Estimated by a model fitted to DFT

formula & space group & case & theory & remark & result \\
\hline
tungsten selenide (WSe$_{2}$) & P6$_{3}$/mmc, No. 194 & interstitial vanadium diffusion, bulk 2H, charge state +2 & ML-estimated DFT (r2SCAN) & - & migration barrier 1.48 eV \\
zinc-blende GaP & F-43m & As_Ga-S_P pair & ML-HSE06 & - & association energy for As_Ga(0) + S_P(+1) + 2 e⁻ → As_Ga–S_P(-1) 0.75 eV \\
In2O3 & - & P_O–V_O complex in the +1 charge state, bixbyite & surrogate r2SCAN & - & hopping barrier for long-range diffusion 2.31 eV \\
SiC & - & +1 state of As substituting C and migrating via a C vacancy, 3C & estimated HSE06 & - & migration barrier 5.85 eV \\
tetragonal SrTiO3 & - & Co_i interstitial beside a Nb_Sr substitution & ML-HSE06 & - & binding energy for Nb_Sr(+3) + Co_i(+2) → Nb_Sr–Co_i(+5) 0.08 eV \\
YF3 & Pnma & Co migration by the interstitial mechanism, orthorhombic, charge +3 & surrogate r2SCAN & - & long-range migration barrier 2.08 eV \\
α-Al2O3 & - & substitutional sulfur on the oxygen sublattice beside hafnium at an aluminum site & surrogate HSE06 & shallow levels aren't counted & thermodynamic charge transition level (+3/+2) from the valence band 1.28 eV \\
β-Ga2O3 & - & Mg_Ga-Cr_i pair & ML-HSE06 & - & stabilization energy of the pair in Mg_Ga(0) + Cr_i(+3) → Mg_Ga–Cr_i(+3) 1.05 eV \\
monoclinic HfO2 & - & extra, interstitial H atom beside substitutional I on the O sublattice & ML-HSE06 & shallow levels aren't counted & transition level above valence band (+8/+6) 0.13 eV \\
cubic diamond (C) & - & nearest-neighbour configuration of S substituting for C and Ni at a site normally held by C & surrogate HSE06 & shallow levels aren't counted & -1/-2 ionization level above the VBM 5.16 eV \\
zircon-type HfSiO4 & - & complex of an Ag_Hf substitution and an Y atom occupying a Hf site & ML-HSE06 & - & binding energy for all-neutral constituents 0.5 eV \\
GaAs (gallium monoarsenide) & - & Si dopant on an As site paired with an interstitial vanadium atom & estimated HSE06 & - & pairing energy for (Si_As-vanadiumᵢ)⁰ formed from Si_As⁻¹ + vanadiumᵢ⁺¹ (positive = bound) 0.58 eV \\
ZrO2 & - & interstitial Ni, q = +3, tetragonal & ML-predicted r2SCAN & - & rate-limiting migration barrier 2.4 eV \\
sinoite (Si2N2O) & - & Fe at a Si site next to an Y_Si substitution & ML-predicted HSE06 & shallow levels aren't counted & -1/-2 thermodynamic level (from VBM) 2.4 eV \\
cubic BAs & F-43m & Mo_B-S_As complex & surrogate HSE06 & shallow levels aren't counted & transition level below conduction band (0/-1) 0.3 eV \\
SiGe, ordered as zinc blende (the real alloy is random) & - & Co_int in the +1 charge state & ML-predicted r2SCAN & - & long-range migration barrier 0.57 eV \\
zinc-blende ZnTe & - & Li on the Zn sublattice next to Cd on the Zn sublattice & surrogate HSE06 & - & binding energy (positive if they attract) (Cd_Zn(0) + Li_Zn(-1) → Cd_Zn–Li_Zn(-1)) 0.03 eV \\
anatase TiO2 & - & Br in place of one O atom paired with Zn on the Ti site & estimated HSE06 & shallow levels aren't counted & ε(+1/-1) measured down from the conduction band edge 2.31 eV \\
ZrSiO4 & I41/amd & interstitial Sb [+1], zircon-type & surrogate r2SCAN & - & diffusion barrier 0.56 eV \\
2H-WS2 & P63/mmc & nearest-neighbor pair of Te in place of one S atom and Mg at a W site & estimated HSE06 & shallow levels aren't counted & location of ε(-2/-3) above the valence band edge 1.04 eV \\
HfZrO4 & Pc & Sr_Hf-Li_i complex, an ordered alloy & ML-estimated HSE06 & - & stabilization energy of the pair in Sr_Hf(0) + Li_i(+1) → Sr_Hf–Li_i(+1) 0.29 eV \\
Cu2O & Pn-3m & substitutional tellurium on the oxygen sublattice next to a Na_i interstitial & estimated HSE06 & - & energy lowering upon pairing, Te_O(0) + Na_i(+1) → Te_O–Na_i(+1) 0.23 eV \\
BeO & P63mc & Sb migration by the interstitial mechanism, wurtzite, charge -1 & estimated HSE06 & - & migration barrier 1.58 eV \\
α-quartz SiO2 & - & interstitial F next to interstitial Na & ML-HSE06 & shallow levels aren't counted & 0/-2 charge-state transition energy above the VBM 7.52 eV \\
InGaZnO4 & P2/m & interstitial K atom immediately neighbouring the Se-on-O substitution, an ordered alloy & surrogate HSE06 & shallow levels aren't counted & +2/+1 charge-state transition energy above the VBM 0.56 eV \\
zinc-blende AlAs & - & Te in interstitial configuration [-2] & ML-estimated HSE06 & - & migration enthalpy 1.25 eV \\
hexagonal La2O3 & P-3m1 & one Ga atom in place of a host O atom immediately neighbouring O at an interstitial site & surrogate HSE06 & - & pair binding energy (Ga_O(-1) + O_i(-2) → Ga_O–O_i(-3)) 0.58 eV \\
beta-Si3N4 & P63/m & Si substituting for N next to an extra, interstitial Li atom & ML-predicted HSE06 & - & defect-pair binding energy for Si_N(+1) + Li_i(+1) → Si_N–Li_i(+2) -0.54 eV \\
quartz-type GeO2 & - & complex of Ti replacing a Ge atom and the O vacancy & ML-predicted HSE06 & - & charge-neutral pair binding energy -0.41 eV \\
zincite (ZnO) & - & nearest-neighbor pair of an extra, interstitial copper atom and a K_Zn substitution & ML-HSE06 & shallow levels aren't counted & location of ε(+1/0) above the valence band edge 1.43 eV \\
MgO & Fm-3m & Y substituting for Mg beside substitutional Be on the Mg sublattice & ML-predicted HSE06 & shallow levels aren't counted & location of ε(+2/+1) above the valence band edge 0.05 eV \\
α-SnO & P4/nmm & complex of I in place of one O atom and interstitial Na & surrogate HSE06 & - & binding energy of the +2 complex -0.07 eV \\